Neural-network predictions for known or invented materials.

La3Zn4In2Ag3 [P4mm, tetragonal] by ML-r²SCAN → bulk modulus 68 GPa
V10Ge7 [P-31m, trigonal] by ML-PBEsol → phonon-limited resistivity at 300 K 149 μΩ cm
Nb2Se9 [P-1, triclinic], Bi at the Se position by ML-HSE06 (remark: further charges may be stable) → transition level above valence band (0/-1) 0.69 eV
MgGa4 [C2/m, monoclinic] by ML-r²SCAN → plasma frequency 7.29 eV
magnesium orthosilicate (100) (Pnma)/LaCuO2 (01-12) (R-3m) interface by ML-r²SCAN+rVV10 (remark: this method failed a lab check) → work of separation 1.26 J/m²
Td-WTe2/single-layer lead iodide junction by ML-r²SCAN+rVV10 → unrelaxed work of separation 0.19 J/m²
IrPtSi2 [P21/m] by ML-r²SCAN → phonon-limited resistivity at 300 K 28.1 μΩ cm
Te0.46As0.34Si0.12S0.08 glass by ML-r²SCAN+D3 (remark: a learned potential made the glass) → estimated gap without tail states 1.22 eV
LiNpU2S4 [P2/m] by ML-HSE06 → estimated band gap 0.00 eV
Ta0.39Ba0.26W0.23Si0.12O2.17 glass by ML-r²SCAN+rVV10 (remark: a learned potential made the glass) → Young's modulus 50.3 GPa
platinum (001) on top of Ta-terminated ditantalum nitride (10−11) by ML-r²SCAN+rVV10 (remark: this method failed a lab check) → work of separation 5.95 J/m²
P63/mmc Cr2AlC(10-10) on P213 CoSi(110) by ML-r²SCAN+rVV10 (remark: this method failed a lab check) → work of separation 2.44 J/m²